These calculated values have been blurred a little, so none is exact.

If you need the work of separation for LaPd3(111) on FeP2(001) (remark: this method failed a lab check: work of separation), approximate r2SCAN+rVV10 gives 3.2 J/m2.
For 1L Bi2Se3 contacted by Ti(0001) (remark: the sheet didn't stay whole), the approximate r2SCAN+rVV10 Wad (unrelaxed) is 5.4 J/m2.
The approximate r²SCAN prediction for the 3D migration energy Em (upper bound) of germanium interstitial migration in wurtzite beryllia (q = 0) is 1.6 eV.
The approximate r²SCAN functional places the migration barrier in all three dimensions for potassium interstitial migration in cuprite copper(I) oxide (q = +1) at about 0.32 eV.
Going by approximate r2SCAN+rVV10 with HSE06 band edges, the valence band discontinuity ΔEv (positive if higher in the bottom layer) for LaOBr/YOBr bilayer (remark: this method failed a lab check: barrier for holes) should be -0.19 eV.
